Rough figures, taken from calculations and perturbed at random

The Al vacancy beside an Y atom occupying an Al site in α-Al2O3 was studied in approximate HSE06 (remark: Y_Al–v_Al(+2) can rearrange into a lower defect; the host may rearrange around Y_Al–v_Al(+2); Y_Al–v_Al(+1) can rearrange into a lower defect; the host may rearrange around Y_Al–v_Al(+1); Y_Al–v_Al can rearrange into a lower defect), where its energy of the +2/+1 transition above the valence band top equals 0.4 eV.

An empty B lattice site as a nearest neighbour of S substituting for N in BN (F-43m) was studied in approximate HSE06, where its transition level for -1/-2 relative to the VBM equals 3.39 eV.

The C_Si-O_i complex in β-Si3N4 was studied in approximate HSE06 (remark: C_Si–O_i(+2) can rearrange into a lower defect; C_Si–O_i(0) can rearrange into a lower defect; C_Si–O_i can rearrange into a lower defect; the host may rearrange around C_Si–O_i(+2)), where its ε(+2/0) − E_V equals 0.15 eV.

Within approximate HSE06, the first-neighbour pair formed by P substituting for Si and one H atom in an interstitial position in diamond cubic Si is found to have a (+2/0) level measured from the valence band maximum of 0.39 eV.

The V_Ga defect in the first coordination shell of Mg on the Ga sublattice in beta-Ga2O3 was studied in approximate HSE06 (remark: Mg_Ga–v_Ga(-3) may not be converged; Mg_Ga–v_Ga(-4) may not be converged; Mg_Ga–v_Ga can rearrange into a lower defect), where its -3/-4 ionization level above the VBM equals 2.23 eV.

A nearest-neighbor pair of a potassium atom at an interstitial site and an aluminum atom occupying a silicon site in quartz (SiO2) (P3221) was studied in approximate HSE06 (remark: the host may rearrange around Al_Si–K_i(-2); some electrons of Al_Si–K_i(-2) may be the host's own), where its thermodynamic charge transition level (0/-2) from the valence band equals 7.24 eV.

Within approximate HSE06, the Nb_Zr-H_i complex in monoclinic ZrO2 (P21/c) is found to have a transition level above valence band (+1/0) of 3.98 eV.

A single Nb atom replacing Hf and a single N interstitial side by side in monoclinic HfO2 (P21/c) was studied in approximate HSE06 (remark: Nb_Hf–N_i(-3) can rearrange into a lower defect; Nb_Hf–N_i can rearrange into a lower defect), where its thermodynamic charge transition level (-3/-4) from the valence band equals 4.74 eV.

A vacant N site paired with Mn at a site normally held by Ga at nearest-neighbour distance in wurtzite GaN was studied in approximate HSE06, where its transition level above valence band (+2/+1) equals 0.31 eV.

Within approximate HSE06, a nearest-neighbor pair of a Mg_Si substitution and a Be_Si substitution in 4H-SiC (P63mc) (remark: at or just beyond a band edge in HSE06) is found to have a transition level above valence band (+1/0) of -0.09 eV.

Within approximate HSE06, Mg replacing a C atom in diamond (C) is found to have a ε(0/-1) above the valence band maximum of 1.53 eV.

A Mg_Al substitution next to an oxygen atom occupying a nitrogen site in wurtzite AlN was studied in approximate HSE06, where its +1/0 thermodynamic level (from VBM) equals 0.55 eV.